{"formula": "CaMg2Ti2O7", "sg": "Cmc21", "xc": "ML-HSE", "predicted band gap [eV]": 4.08}
{"formula": "AlInGeS4", "sg": "R-3m", "xc": "ML-GW (G0W0@HSE06)", "predicted band gap [eV]": 1.65}